Q: What does ML-r2SCAN give for monoclinic Ca2 O7 V2 in C2/m?
A: The r2SCAN gap without the coupling is 3.54 eV.

Q: What does ML-r2SCAN+rVV10 give for melt-quenched amorphous Y0.35Si0.34N0.14H0.17 (2.408 g/cm3) (remark: a learned potential made the glass; the potential biases the coordination)?
A: The mean coordination is 5.2.